Rough figures, taken from calculations and perturbed at random

1. monoclinic HfO2 (space group P21/c), Si atom occupying a Hf site beside a Si atom occupying a Hf site: approximate HSE06 +1/0 level, VBM-referenced 0.92 eV
2. monoclinic ZrO2 (space group P21/c), La on Zr's site next to Y on Zr's site: approximate HSE06 (remark: the host may rearrange around La_Zr–Y_Zr(+2); the host may rearrange around La_Zr(+1); the host may rearrange around Y_Zr(+1)) binding energy (positive if they attract) (La_Zr(+1) + Y_Zr(+1) → La_Zr–Y_Zr(+2)) 0.94 eV